Approximate values from a learned model for possibly hypothetical materials:

With ML-r2SCAN shifted to the HSE06 gap, we obtain for SrZnB$_2$O$_5$ (C2, No. 5) a direct optical absorption onset E$_{onset}$ at 1 μm⁻¹ of 6.16 eV.
Calculations on Hf$_5$Bi$_2$ (C2/c, No. 15) with ML-r2SCAN yield an optical reflectivity R at 450 nm of 50.1 %.
Calculations on AgGe2S4 (Fd-3m) with ML-r2SCAN yield an optical reflectivity R at 550 nm of 28.6 %.
With ML-r2SCAN, we obtain for Pt$_2$CaAu (R$\bar{3}$m, No. 166) a fraction of incident sunlight absorbed by an opaque specimen of 38.2 %.
Calculations on RuCoSn$_2$ (P$\bar{3}$m1, No. 164) with ML-r2SCAN yield a crystallographic density D$_x$ of 9.4 g/cm3.
Calculations on MnFe$_3$SeO$_6$F$_5$ (P$\bar{3}$m1, No. 164) with ML-r2SCAN+U yield an energy separation to the next valence band of the same spin of 0.005 eV.
With ML-r2SCAN, we obtain for Zn$_3$Pd$_3$Mn (R$\bar{3}$m, No. 166) an optical reflectivity R at 650 nm of 65.4 %.
With ML-r2SCAN, we obtain for MgO$_2$ (C2/c, No. 15) a ν of the strongest IR band of 388 1/cm.
Calculations on La$_8$Au$_2$Zn (C2/m, No. 12) with ML-r2SCAN yield an ε$_2$^inter(1.5 eV) of 34.5.
Calculations on PbZrF$_6$ (Cmme, No. 67) with ML-r2SCAN shifted to the HSE06 gap + spin-orbit coupling yield a n(0) of 1.70.
With ML-r2SCAN, we obtain for CuSe (P6$_3$/mmc, No. 194) an energy advantage of parallel spin alignment over the best alternative arrangement of -4 meV per magnetic atom.
With ML-r2SCAN, we obtain for Ga$_2$CrO$_6$ (Pbcn, No. 60) a maximum on-site magnetic moment of 1.54 μ_B.
Calculations on ScHfIrGa (P4mm) with ML-r2SCAN yield a R at the reflectance dip of 44.1 %.
With ML-r2SCAN, we obtain for Sr$_3$Bi$_3$SbPd$_5$ (Cmcm, No. 63) a density of states at the Fermi level of 0.384 per eV per atom.
Calculations on the (010) surface of Sr$_3$Si$_3$Zn (Cmcm, No. 63) with ML-r2SCAN yield a tensile surface stress τ averaged over in-plane directions of 0.83 N/m.
Calculations on Sc$_2$W (C2/m, No. 12) with ML-r2SCAN yield an optical reflectivity R at 450 nm of 50.9 %.